Properties predicted by machine learning for possibly hypothetical materials (not first-principles results).

ML-r²SCAN+rVV10 with HSE06 band edges run on tetragonal CdZnTe₂(100) [zincblende (110)] on a rhombohedral KPrTe₂(10-11) substrate (remark: 4f levels left out) finished: valence offset (film less substrate) = 0.13 eV
ML-r²SCAN, quasi-harmonic to first order run on Na4Si6C3N9 in Cc finished: mean linear thermal expansion at 300 K by r2SCAN = 7.4 10⁻⁶/K
ML-r²SCAN run on Zr₂Ni₂Sb in P4/mbm finished: formation energy = -0.59 eV per atom
ML-r²SCAN run on Pd₂MnSb in I4/mmm finished: phonon-limited resistivity at 300 K = 26.2 μΩ cm
ML-r²SCAN run on Ti₃FO₃ in P2₁/m finished: shear modulus = 73 GPa
ML-HSE06 with spin-orbit coupling where it matters, averaged at 300 K, over all directions run on InSiO₃ in P-31m finished: mean hole mass in HSE06 = 0.84 mₑ
ML-r²SCAN+rVV10 run on double-layer CaMgV₂Se₆ (remark: this method failed a lab check) finished: work of separation = 0.358 J/m²
ML-r²SCAN run on TiO2 in C2/m, (010) surface finished: surface energy = 0.86 J/m²